Machine-learning estimates, not calculations

compound	space group	system	method	remark	result
zinc blende gallium(III) antimonide	-	O interstitial complexed with the vanadium interstitial	ML-estimated HSE06 hybrid DFT	shallow levels aren't counted	transition level above valence band (+1/0) 0.66 eV
hexagonal lanthanum sesquioxide	P-3m1, no. 164	As-Si pair (AsO–SiLa)	surrogate HSE06 hybrid DFT	shallow levels aren't counted	transition level above valence band (+4/+2) 2.18 eV
monoclinic hafnium(IV) oxide	P2_1/c, no. 14	B-Cu pair (B_Hf–Cu_i)	ML-predicted HSE06 hybrid DFT	shallow levels aren't counted	transition level above valence band (-2/-3) 5.59 eV
zinc blende aluminium arsenide	-	Be-Li pair (BeAl–LiAl)	ML-predicted HSE06 hybrid DFT	shallow levels aren't counted	transition level above valence band (0/-1) 0.15 eV
zinc blende gallium monoarsenide	F-43m, no. 216	C-Cu pair (C_i–Cu_i)	ML-HSE06 hybrid DFT	shallow levels aren't counted	transition level above valence band (+1/0) 0.69 eV
diamond cubic elemental silicon	Fd-3m, no. 227	S-Mn pair (S_Si–Mn_i)	estimated HSE06 hybrid DFT	shallow levels aren't counted	transition level above valence band (+1/0) 1.03 eV
monoclinic zirconium(IV) oxide	-	Ag-O pair (Ag_Zr–O_i)	ML-predicted HSE06 hybrid DFT	shallow levels aren't counted	transition level above valence band (-2/-3) 2.09 eV
diamond-cubic germanium	-	Ru-O pair (Ru_Ge–O_i)	surrogate HSE06 hybrid DFT	shallow levels aren't counted	transition level above valence band (+2/+1) 0.22 eV
ordered Hf0.5Zr0.5O2	Pc, no. 7	Sr-W pair (SrHf–WZr), an ordered alloy	surrogate HSE06 hybrid DFT	shallow levels aren't counted	transition level above valence band (-3/-4) 5.26 eV
InGaZnO4	P2/m	P on In's site next to Zr on Zn's site, an ordered alloy	ML-estimated HSE06 hybrid DFT	shallow levels aren't counted	transition level above valence band (+4/+2) 2.24 eV
β-trisilicon tetranitride	P6_3/m, no. 176	Te-H pair (Te_N–H_i)	ML-HSE06 hybrid DFT	shallow levels aren't counted	transition level above valence band (0/-2) 5.36 eV
α-Al2O3	R-3c	interstitial Cu next to interstitial Mn	ML-HSE06 hybrid DFT	shallow levels aren't counted	transition level above valence band (+6/+5) 0.13 eV
rutile SnO2	P42/mnm	N on O's site next to Sr on Sn's site	ML-HSE06 hybrid DFT	shallow levels aren't counted	transition level above valence band (+2/+1) 1.31 eV
3C-SiC	F-43m	Be on Si's site next to interstitial Cl	ML-HSE06 hybrid DFT	shallow levels aren't counted	transition level above valence band (+1/0) 0.32 eV
cubic indium monophosphide	F-43m, no. 216	Ge-Mn pair (Ge_In–Mn_i)	ML-estimated HSE06 hybrid DFT	shallow levels aren't counted	transition level above valence band (+3/+2) 0.09 eV
rutile germanium(IV) oxide	-	Cl-S pair (ClO–SO)	ML-predicted HSE06 hybrid DFT	shallow levels aren't counted	transition level above valence band (+3/+1) 0.6 eV
α-quartz silicon(IV) oxide	P3_221, no. 154	Hf-Lu pair (HfSi–LuSi)	estimated HSE06 hybrid DFT	shallow levels aren't counted	transition level above valence band (+1/0) 1.01 eV
rhombohedral perovskite lanthanum aluminium oxide	-	Fe-Hf pair (FeLa–HfAl)	ML-estimated HSE06 hybrid DFT	shallow levels aren't counted	transition level above valence band (-1/-2) 5.12 eV
β-Ga2O3	C2/m	Al on Ga's site next to interstitial Be	surrogate HSE06 hybrid DFT	shallow levels aren't counted	transition level above valence band (+2/0) 4.08 eV
CaF2 (calcium difluoride)	Fm-3m, no. 225	Be-Cl pair (Be_Ca–Cl_i)	ML-HSE06 hybrid DFT	shallow levels aren't counted	transition level above valence band (0/-1) 4.27 eV
wurtzite gallium mononitride	-	O-Sb pair (ON–SbGa)	ML-predicted HSE06 hybrid DFT	shallow levels aren't counted	transition level above valence band (+3/+2) 2.11 eV
c-boron nitride	-	Ca-In pair (CaB–InB)	ML-predicted HSE06 hybrid DFT	shallow levels aren't counted	transition level above valence band (+2/+1) 0 eV
zinc blende Si0.5Ge0.5	-	Ga-K pair (GaSi–KGe), an ordered alloy	ML-estimated HSE06 hybrid DFT	shallow levels aren't counted	transition level above valence band (-1/-2) 0.87 eV
2H-WS2	P63/mmc	Y on W's site next to a vacancy of S	ML-HSE06 hybrid DFT	shallow levels aren't counted	transition level above valence band (0/-1) 0.59 eV
cuprite red copper oxide	-	Ga-Na pair (GaO–NaCu)	ML-estimated HSE06 hybrid DFT	shallow levels aren't counted	transition level above valence band (+4/+3) 0.12 eV
wurtzite beryllium monoxide	-	La-Fe pair (La_Be–Fe_i)	surrogate HSE06 hybrid DFT	shallow levels aren't counted	transition level above valence band (-2/-3) 9.18 eV
w-aluminium nitride	-	H-K pair (H_i–K_i)	surrogate HSE06 hybrid DFT	shallow levels aren't counted	transition level above valence band (+2/0) 2.65 eV
periclase (magnesium monoxide)	-	Cl-Hf pair (ClO–HfMg)	ML-estimated HSE06 hybrid DFT	shallow levels aren't counted	transition level above valence band (+3/+2) 4.65 eV
zinc blende ZnS	F-43m, no. 216	C-Co pair (C_i–Co_i)	ML-estimated HSE06 hybrid DFT	shallow levels aren't counted	transition level above valence band (0/-1) 2.2 eV
zinc blende gallium monophosphide	-	Cd-La pair (CdGa–LaGa)	estimated HSE06 hybrid DFT	shallow levels aren't counted	transition level above valence band (0/-1) 0.16 eV
HfSiO4 (hafnium(IV) silicate)	I4_1/amd, no. 141	Mg-Cu pair (Mg_Hf–Cu_i)	ML-estimated HSE06 hybrid DFT	shallow levels aren't counted	transition level above valence band (-1/-3) 6.71 eV
bixbyite diindium trioxide	Ia-3, no. 206	Sn at the In position complexed with the vanadium interstitial	surrogate HSE06 hybrid DFT	shallow levels aren't counted	transition level above valence band (+2/+1) 2.56 eV